Ru(0001) on SiO2(100) (rutile structure); ML-r2SCAN+rVV10 with HSE06 band edges; electron Schottky barrier: 2.77 eV
NiAl(110) bonded to trigonal boria-type B2O3(01−11); ML-r2SCAN+rVV10 with HSE06 band edges; electron Schottky barrier: 3.33 eV
Pb(111) bonded to C(001) (diamond type); ML-r2SCAN+rVV10 with HSE06 band edges; electron Schottky barrier: 4.38 eV
Ti(0001) bonded to matlockite-type LaOBr(001); ML-r2SCAN+rVV10 with HSE06 band edges; electron Schottky barrier: 1.08 eV